Ag2HgGeS4 (space group Pmn21, no. 31), diffusion of interstitial Ag, ion charge: 1, path: the easiest / ML-HSE06 on a learned potential's paths / migration energy barrier 0.21 eV
Ra5SrO6 (space group C2/m, no. 12), V(Ra) migration, ion charge: 2, path: the easiest / ML-r2SCAN on a learned potential's paths / migration energy barrier 1.24 eV
Bi2Se3 (dibismuth triselenide) (space group R-3m, no. 166), V(Bi) migration, ion charge: 3, path: the easiest / ML-r2SCAN+rVV10 on a learned potential's paths / migration energy barrier 1.29 eV
Zn3Si2GeO9 (space group P21/c, no. 14), diffusion of interstitial Zn, ion charge: 2, path: the easiest / ML-r2SCAN on a learned potential's paths / migration energy barrier 0.83 eV
Al3BC (space group P3m1, no. 156), diffusion of interstitial C, path: the easiest / ML-r2SCAN on a learned potential's paths / migration energy barrier 1.06 eV
Al2V2NiMoO9 (space group Pna21, no. 33), Va(Ni) migration, ion charge: 2, path: the easiest / ML-r2SCAN+U on a learned potential's paths / migration energy barrier 1.45 eV
Na4NbPO7 (space group Fmm2, no. 42), diffusion of interstitial Na, ion charge: 1, path: the easiest / ML-r2SCAN on a learned potential's paths / migration energy barrier 0.14 eV
TlAl5Se6 (space group P21/m, no. 11), diffusion of interstitial Se, path: the easiest / ML-HSE06 on a learned potential's paths / migration energy barrier 0.87 eV